Output of a DFT surrogate for known or invented materials.

ML-r²SCAN, against HSE06's band edges run on ordered NbGe0.5Si0.5O4 in I-4m2, #119, H in an interstitial position (H_i) finished: min(ET − EV, EC − ET) for the deepest defect level = 0.7 eV
ML-r2SCAN run on Nb2O5 in Pbam, #55 finished: electron polaron effective mass = 1.5 m_e